Machine-learning estimates, not calculations

CsCl-type TbZn(110)/hexagonal CdSe(11-20)
functional: ML-r2SCAN+rVV10
remark: this method failed a lab check: work of separation
W_sep: 1.47 J m⁻²

tetragonal WSi2(001)/tetragonal Dy2O2Te(101)
functional: ML-r2SCAN+rVV10
remark: this method failed a lab check: work of separation
W_sep: 1.43 J m⁻²

L12 NbRh3(111)/rhombohedral Al2O3(0001)
functional: ML-r2SCAN+rVV10
remark: this method failed a lab check: work of separation
W_sep: 2.15 J m⁻²

interface between Pt(001) and YF3(001)
functional: ML-r2SCAN+rVV10
remark: this method failed a lab check: a work of adhesion's change between two substrates
W_sep: 0.69 J m⁻²

Cmcm ScGe(111) on I4/m Ti4O5(100)
functional: ML-r2SCAN+rVV10
W_sep: 2.06 J m⁻²

orthorhombic IrSi(101)/cubic PbSe(110)
functional: ML-r2SCAN+rVV10
remark: this method failed a lab check: work of separation
W_sep: 1.07 J m⁻²

hexagonal TaS2(0001)/cubic SrTl(110)
functional: ML-r2SCAN+rVV10
W_sep: 1.63 J m⁻²

interface between AgMg(110) and BaO(110)
functional: ML-r2SCAN+rVV10
remark: this method failed a lab check: a work of adhesion's change between two substrates
W_sep: 1.02 J m⁻²

TaN(10-10) [P-62m]/cubic RbI(110)
functional: ML-r2SCAN+rVV10
remark: this method failed a lab check: work of separation
W_sep: 0.88 J m⁻²

perovskite CaSnO3(001)/cubic BP(110)
functional: ML-r2SCAN+rVV10
W_sep: 2.72 J m⁻²

hexagonal HfB2(10-11)/zinc-blende ZnTe(110)
functional: ML-r2SCAN+rVV10
remark: this method failed a lab check: work of separation
W_sep: 1.2 J m⁻²

hexagonal Nb2AlC(10-10)/hcp Lu(0001)
functional: ML-r2SCAN+rVV10
W_sep: 2.64 J m⁻²

interface between Al3Sc(111) and TaSi2(10−11)
functional: ML-r2SCAN+rVV10
remark: this method has passed no lab check, and failed one on pairs that react
W_sep: 2.81 J m⁻²

hexagonal YCu5(10-10)/Heusler Co2MnGe(100)
functional: ML-r2SCAN+rVV10
W_sep: 3.82 J m⁻²

Fm-3m ScS(100) on Fm-3m Pd(111)
functional: ML-r2SCAN+rVV10
W_sep: 3.09 J m⁻²

L12 NbIr3(111)/palmierite-type Ba3V2O8(0001)
functional: ML-r2SCAN+rVV10
remark: this method failed a lab check: work of separation
W_sep: 1.02 J m⁻²

bcc Nb(110)/cubic K2Se(111)
functional: ML-r2SCAN+rVV10
remark: this method failed a lab check: work of separation
W_sep: 0.52 J m⁻²

interface between CuZn(110) and Nb2O5(100)
functional: ML-r2SCAN+rVV10
remark: this method failed a lab check: a work of adhesion's change between two substrates
W_sep: 0.88 J m⁻²

interface between Bi(0001) and TiB(101)
functional: ML-r2SCAN+rVV10
remark: this method has passed no lab check, and failed one on pairs that react
W_sep: 1.54 J m⁻²

Cmcm YGe(001) on Pnma ThS2(001)
functional: ML-r2SCAN+rVV10
remark: this method failed a lab check: work of separation
W_sep: 1.3 J m⁻²

C15 ZrW2(111)/tetragonal Hf2Si(001)
functional: ML-r2SCAN+rVV10
W_sep: 4.94 J m⁻²

monoclinic Nb2Se(001)/CsCl-type SmRh(100)
functional: ML-r2SCAN+rVV10
W_sep: 2.46 J m⁻²

rutile RuO2(100)/rhombohedral RbLaSe2(0001)
functional: ML-r2SCAN+rVV10
remark: this method failed a lab check: work of separation
W_sep: 0.42 J m⁻²

cubic KMgF3(100)/tetragonal MgH2(100)
functional: ML-r2SCAN+rVV10
W_sep: 0.47 J m⁻²

Fm-3m YB12(100) on P63/mmc Ta4AlC3(0001)
functional: ML-r2SCAN+rVV10
W_sep: 4.94 J m⁻²

Fm-3m Pd(110) on I4/mcm TiSb2(112)
functional: ML-r2SCAN+rVV10
W_sep: 3.45 J m⁻²

fcc Pb(110)/tetragonal HfO2(100)
functional: ML-r2SCAN+rVV10
remark: this method failed a lab check: work of separation
W_sep: 0.7 J m⁻²

bcc K(100)/trigonal MgI2(0001)
functional: ML-r2SCAN+rVV10
remark: this method failed a lab check: work of separation
W_sep: 0.18 J m⁻²

P6322 BaAl2O4(0001) on Pn-3m Cu2O(111)
functional: ML-r2SCAN+rVV10
W_sep: 1.67 J m⁻²

cubic LuS(100)/tetragonal Ba2HfS4(001)
functional: ML-r2SCAN+rVV10
remark: this method failed a lab check: work of separation
W_sep: 0.81 J m⁻²

Pm-3m AuZn(110) on F-43m LiAlGe(110)
functional: ML-r2SCAN+rVV10
remark: this method failed a lab check: work of separation
W_sep: 1.61 J m⁻²

cubic LaSb(100)/cubic Ge(100)
functional: ML-r2SCAN+rVV10
remark: this method failed a lab check: work of separation
W_sep: 1.14 J m⁻²